ML estimates for possibly hypothetical materials (not first-principles results)

When Al vacancy in Al4(As2S6)3 (C2) is calculated with ML-hybrid DFT (HSE06) (remark: further charges may be stable), the transition level above valence band (0/-1) is 0.81 eV.
We ran ML-r²SCAN+rVV10 on the Mo (110)/fluorite-structured CeO₂ (110) interface (remark: this method failed a lab check) and found that its work of separation is 2.38 J/m².